Compound & Method & Remark & Result \\
\hline
amorphous Ga4Ge13Te83 & ML-r2SCAN+D3 & a learned potential made the glass & formation energy 0.1 eV/atom \\
(Ti,P)O_x-inserted amorphous SiO2/HfO2 (inserted cations: 75% Ti, 25% P) & ML-r²SCAN & a learned potential made the glass; this method failed a lab check; the HfO2 is largely crystalline & threshold shift -0.21 V \\